# ML estimates for known or invented materials (not first-principles results)

single-layer MoS2/TaC (100)
functional: ML-r2SCAN+rVV10
work per unit area to rigidly separate the interface: 0.8 J/m²

ScSi on ZnO(0001)
functional: ML-r2SCAN with HSE06 band edges
remark: this method failed a lab check
n-type barrier height: -0.6 eV